crystal  space group  method  predicted band-gap energy [eV]
triclinic Ca₂Hf₅Th₅U₂P₁₄  P-1  ML-r²SCAN  0.00